Y$_{2}$RhIrAl$_{4}$ in Amm2; ML-r²SCAN; free-carrier plasma frequency 4.1 eV
ZrNbMn$_{4}$ in F$\bar{4}$3m; ML-r²SCAN; free-carrier plasma frequency 2.1 eV
Ba3PdSn3 in R32; ML-r²SCAN; free-carrier plasma frequency 1.4 eV
Sc$_{2}$Pt$_{2}$Au in P4/mbm; ML-r²SCAN; free-carrier plasma frequency 4.5 eV
Sc$_{2}$InPd$_{2}$Au$_{4}$ in R$\bar{3}$m; ML-r²SCAN; free-carrier plasma frequency 4.7 eV
Mg$_{2}$Cu$_{9}$Ni$_{7}$O$_{26}$ in P$\bar{3}$m1; ML-r2SCAN+U; free-carrier plasma frequency 1.3 eV
BaPtAsS$_{2}$ in Cmc2$_{1}$; ML-r²SCAN; free-carrier plasma frequency 2.5 eV
Pd$_{2}$CrRh in P4/mmm; ML-r²SCAN; free-carrier plasma frequency 5.2 eV
Y$_{3}$BiGa$_{2}$Al$_{3}$ in P$\bar{6}$2m; ML-r²SCAN; free-carrier plasma frequency 3.4 eV
BaFeRuGe$_{2}$ in I$\bar{4}$m2; ML-r²SCAN; free-carrier plasma frequency 1.9 eV
Mn$_{2}$Nb$_{17}$Rh$_{8}$Au in Immm; ML-r²SCAN; free-carrier plasma frequency 2.9 eV
BaAu$_{4}$Si$_{2}$ in Cmmm; ML-r²SCAN; free-carrier plasma frequency 5.4 eV
Mg$_{4}$CdNi$_{3}$Rh$_{4}$ in P2$_{1}$/c; ML-r²SCAN; free-carrier plasma frequency 3.6 eV
Mg$_{3}$NiIr$_{6}$Ru$_{6}$Rh$_{2}$ in P4mm; ML-r²SCAN; free-carrier plasma frequency 4.6 eV
Sc$_{2}$Cu$_{2}$Ga in C2/m; ML-r²SCAN; free-carrier plasma frequency 3.1 eV
Zr$_{4}$IrPd in Cmmm; ML-r2SCAN, from the Fermi surface; average plasma frequency 4.2 eV
SrCaAs$_{2}$N$_{2}$ in P4bm; ML-r²SCAN; free-carrier plasma frequency 3.9 eV
Y$_{5}$Ni$_{2}$IF in I4/mcm; ML-r²SCAN; free-carrier plasma frequency 1.8 eV
Li$_{3}$Rh$_{2}$Sn$_{3}$ in Pn$\bar{3}$m; ML-r²SCAN; free-carrier plasma frequency 5.0 eV
Nb$_{3}$Rh$_{7}$ in C2/m; ML-r2SCAN+rVV10; free-carrier plasma frequency 3.9 eV
V$_{2}$Mo in Fmmm; ML-r²SCAN; free-carrier plasma frequency 6.9 eV
Mg$_{2}$Ni$_{2}$PtRhAu in I$\bar{4}$m2; ML-r²SCAN; free-carrier plasma frequency 4.3 eV
Y6Pt2Ru in Immm; ML-r²SCAN; free-carrier plasma frequency 1.7 eV
Ba$_{2}$Cu$_{6}$Hf$_{5}$ in I4/mmm; ML-r²SCAN; free-carrier plasma frequency 2.8 eV
TcFe$_{5}$Ga$_{4}$ in Pmmm; ML-r²SCAN; free-carrier plasma frequency 2.7 eV
Sn$_{3}$Au$_{2}$ in C2/m; ML-r²SCAN; free-carrier plasma frequency 6.1 eV
GaPd2Dy in Pnma, #62; ML-r²SCAN; free-carrier plasma frequency 3.4 eV
Ba8NiZn2 in C2/m; ML-r²SCAN; free-carrier plasma frequency 1.5 eV
CaTi$_{8}$ in I4/mmm; ML-r²SCAN; free-carrier plasma frequency 2.2 eV
Ca$_{3}$Zn$_{8}$In$_{3}$ in Immm; ML-r²SCAN; free-carrier plasma frequency 4.7 eV
Ti$_{8}$C$_{3}$N in P6$_{3}$mc; ML-r²SCAN; free-carrier plasma frequency 2.0 eV
Ba$_{2}$IrGe$_{4}$Ni$_{3}$ in Imm2; ML-r²SCAN; free-carrier plasma frequency 3.5 eV